Read every value below as a machine-learned estimate of what the stated method would give, not as a calculation or measurement. Some random noise has been added.

The ML-estimated DFT-HSE06 functional places the binding energy (positive if they attract) (between neutral defects) for an Au–Ba defect pair (Au_i–Ba_Si) in quartz (silica) (#154) at 4.08 eV.
Property: segregation energy (best interface site versus semiconductor bulk, negative values favour pile-up); system: one Ni atom in an interstitial position located at the Si(110)/Zn boundary (remark: an idealized interface); ML-estimated DFT-r2SCAN value: -1.8 eV.
If you need the relaxed separation energy per unit area for an overlayer of Au(111) on Sr-terminated orthorhombic perovskite-structured SrHfO3(101) with Mn at a dose of 4.5e14 cm^-2 at the buried interface (remark: this method failed a lab check: a work of adhesion's change between two substrates), ML-estimated r2SCAN+rVV10 gives about 1.1 J/m2.
The value we adopt for the ML-estimated DFT-HSE06 binding energy (positive if they attract) (between neutral defects) of the Zr_i–Bi_N center in β-silicon nitride (P6_3/m) is -0.72 eV.
Based on ML-estimated DFT-HSE06, the binding energy Eb for neutral pair from neutral constituents (positive = bound) for the B(Si)-Na(Si) complex in Si-I is estimated at about 1.3 eV.
Next is rock salt-structured TiN(110) covered first with H at an areal density of 4.6 nm^-2 and then with Au(111) (remark: this method has passed no lab check, and failed one on pairs that react), where ML-estimated r2SCAN+rVV10 puts the film-substrate work of separation (including relaxation, with the impurity remaining on the surface where it is more stable) at about 1.88 J/m2.
The short answer is that the ML-estimated r2SCAN+rVV10 relaxed work of separation (cost per unit area of detaching the film, with the impurity on the more favourable face) for the Ir(001)/bixbyite-structured Y2O3(110) stack with 13.9 atoms of P per square nanometre between the layers (remark: this method failed a lab check: a work of adhesion's change between two substrates) is 1.38 J/m2.
Evaluating the relaxed separation energy per unit area for Os(0001) deposited over C at 11.4 atoms per nm² on Ga2O3(100) (β-gallia type) (remark: not checked against measurements) with ML-estimated DFT-r2SCAN gives about 0.5 J/m2.
